Rb2HgO2(001) (I4/mmm) deposited on CdP2(100) (Pna21) | ML-r2SCAN+rVV10 | interface dipole potential -2.72 eV